tetragonal Li2Be2AsP (P4/nmm), 300 K; ML-r2SCAN+rVV10; isotopically pure lattice thermal conductivity 7.5 W/(m K)
DyAlWO6 (Pna21), temperature: 300; ML-r2SCAN meta-GGA; mean lattice thermal conductivity with one isotope of each element at 300 K by the Boltzmann equation in r2SCAN 7.2 W/(m K)
orthorhombic Ca9Y3In4N13 (Cmcm), 300 K; ML-r2SCAN meta-GGA; isotopically pure lattice thermal conductivity 3.4 W/(m K)
BeZn2Te3 (Cc); ML-r2SCAN+rVV10; mean lattice thermal conductivity with one isotope of each element at 300 K by the Boltzmann equation in r2SCAN 16.1 W/(m K)
orthorhombic Au2SiO3 (P212121); ML-r2SCAN meta-GGA; mean lattice thermal conductivity with one isotope of each element at 300 K by the Boltzmann equation in r2SCAN 2.14 W/(m K)
tetragonal AgMg2GaS4 (I-42m), 300 K; ML-r2SCAN+rVV10; isotopically pure lattice thermal conductivity 3.23 W/(m K)
Nd2MoO7 (P23), at 300 K; ML-r2SCAN meta-GGA; isotopically pure lattice thermal conductivity 1.07 W/(m K)
orthorhombic BiAl3Te3 (Cmc21), 300 K; ML-r2SCAN+rVV10; isotopically pure lattice thermal conductivity 5.2 W/(m K)
monoclinic CsHgInSe3 (C2/c), 300 K; ML-r2SCAN+rVV10; isotopically pure lattice thermal conductivity 0.40 W/(m K)
orthorhombic Sr2SnSe4 (Pnma); ML-r2SCAN meta-GGA; mean lattice thermal conductivity with one isotope of each element at 300 K by the Boltzmann equation in r2SCAN 1.44 W/(m K)
K2ZnSnTeS3 (P1), temperature: 300; ML-r2SCAN meta-GGA; mean lattice thermal conductivity with one isotope of each element at 300 K by the Boltzmann equation in r2SCAN 0.73 W/(m K)
trigonal MnGe2O6 (P31c), 300 K; ML-r2SCAN+U; isotopically pure lattice thermal conductivity 30.7 W/(m K)